Neural-network predictions for materials that may not exist (not calculations)

K3MoO(SH)S3 (Pmn21) / ML-r2SCAN+rVV10 shifted to the HSE06 gap / n at 589 nm: 2.23
Si5H6BrN3O2 (#2) / ML-r2SCAN+rVV10 shifted to the HSE06 gap / Abbe number: 46.9